Approximate values from a learned model for possibly hypothetical materials (not simulated directly).

ML-r2SCAN, against HSE06's band edges gives interstitial Zn in Bi7Ta3O18 (P1) an energy separation between the deepest defect level and the nearest band edge of 0.92 eV.
ML-r2SCAN, against HSE06's band edges gives a Ru_Ga center in GaAl2As3 (Cc) an energy separation between the deepest defect level and the nearest band edge of 0.92 eV.
ML-r2SCAN, against HSE06's band edges predicts that a Rh_Ti center in Ti2ON2 (P1) has an energy separation between the deepest defect level and the nearest band edge of 1.04 eV.
ML-r2SCAN, against HSE06's band edges gives a P_Si center in elemental silicon (Cmcm) an energy separation between the deepest defect level and the nearest band edge of 0.166 eV.
ML-r2SCAN+rVV10, against HSE06's band edges predicts that a P_i center in ScSbSe3 (R3m) has an energy separation between the deepest defect level and the nearest band edge of 0.364 eV.
ML-r2SCAN, against HSE06's band edges predicts that an O_i center in lithium metatantalate (R-3) has an energy separation between the deepest defect level and the nearest band edge of 2.66 eV.
ML-r2SCAN, against HSE06's band edges gives a H_i center in SrCa2O3 (Immm) an energy separation between the deepest defect level and the nearest band edge of 1.54 eV.
ML-r2SCAN, against HSE06's band edges predicts that a Cl_i center in monocalcium silicate (C2/c) has an energy separation between the deepest defect level and the nearest band edge of 2.05 eV.
ML-r2SCAN, against HSE06's band edges predicts that a H_i center in aluminum orthotantalate (P2/c) has an energy separation between the deepest defect level and the nearest band edge of 0.89 eV.
ML-r2SCAN, against HSE06's band edges gives a Sn_Sc center in Sc11Nb3O24 (P1) an energy separation between the deepest defect level and the nearest band edge of 0.80 eV.
ML-r2SCAN+rVV10, against HSE06's band edges predicts that interstitial Cl in Ag2CdSnSe3S (Cm) has an energy separation between the deepest defect level and the nearest band edge of 0.250 eV.
ML-r2SCAN, against HSE06's band edges predicts that an As_La center in lanthanum gallium garnet (Ia-3d) has an energy separation between the deepest defect level and the nearest band edge of 1.84 eV.